Neural-network predictions

nickel(II) selenide (NiSe) (P6_3/mmc, No. 194); ML-r2SCAN; imaginary part of the dielectric constant at a wavelength of 633 nm: 15.4
Y8Bi3PTe3 (R-3m, No. 166); ML-r²SCAN+rVV10; reflectivity at the dip: 28.6 %
Rb3CaF7 (rubidium calcium fluoride) (Cm, No. 8); ML-r²SCAN shifted to the HSE06 gap; n(589 nm): 1.56
In16SiSn7S8 (Pnnm); ML-r²SCAN+rVV10; perceptual lightness L*: 76.5